Surrogate-model predictions

We ran ML-estimated HSE06 on P atom at an interstitial site, q = +5 in cuprite Cu2O and found that its diffusion barrier is 1.57 eV.
We ran ML-predicted r2SCAN on the +2 state of interstitial Pt in Si3N4 (P63/m) (β-phase) and found that its rate-limiting migration barrier is 0.68 eV.
When Se migration by the vacancy mechanism in ZrSiO4 (I41/amd) (zircon-type, on O's site, paired with a vacancy of O, charge -2) is calculated with estimated HSE06, the kinetic barrier to long-range diffusion is 4.46 eV.
When Pt atom at an interstitial site in charge state 0 in YF3 (orthorhombic) is calculated with ML-r2SCAN, the kinetic barrier to long-range diffusion is 1.16 eV.